Machine-learning estimates, not calculations

Compound  Method  Remark  Work of separation [J/m²]
LaCu2 (0001)/Sb2TeSe2 (0001)  ML-predicted r²SCAN+rVV10  this method failed a lab check: work of separation  1.5
W5Si3 (110)/TmAu (110)  ML-predicted r²SCAN+rVV10  -  3
AgMg (110)/TiAl-terminated Ti3AlC (001) (antiperovskite structure)  ML-predicted r²SCAN+rVV10  this method has passed no lab check, and failed one on pairs that react  2.1
I41/amd YSi2(001) on Fm-3m Co2MnGa(100)  ML-predicted r²SCAN+rVV10  -  4.8
Ca3VN3 (010)/rhombohedral Ga2O3 (0001)  ML-predicted r²SCAN+rVV10  -  2.4
R-3c AlF3(01-12) on R-3m KNdTe2(10-14)  ML-predicted r²SCAN+rVV10  -  0.7
Fd-3m LuIr2(110) on P42/mnm IrO2(110)  ML-predicted r²SCAN+rVV10  -  3.4
Ta2AlC (0001)/Nb (110)  ML-predicted r²SCAN+rVV10  -  5.5
MgCu2 (110)/Mg (0001)  ML-predicted r²SCAN+rVV10  -  2.1
Zr (0001)/W-terminated WC (0001) (tungsten carbide structure)  ML-predicted r²SCAN+rVV10  this method has passed no lab check, and failed one on pairs that react  4.5
Ag3Sn (001)/MgTa2O6 (100)  ML-predicted r²SCAN+rVV10  this method failed a lab check: work of separation  0.5
TbHg (110)/PrHg (100)  ML-predicted r²SCAN+rVV10  -  2.4
V3S (110)/CaMg2Bi2 (10-11)  ML-predicted r²SCAN+rVV10  this method failed a lab check: work of separation  1.3
YGa2 (10-11)/CaPtF6 (01-12)  ML-predicted r²SCAN+rVV10  this method failed a lab check: work of separation  3.3
MoC (10-10)/InAs (110)  ML-predicted r²SCAN+rVV10  this method failed a lab check: work of separation  1.6
Al(111) on AlPO4(10−12) (berlinite structure)  ML-predicted r²SCAN+rVV10  this method failed a lab check: a work of adhesion's change between two substrates  0.8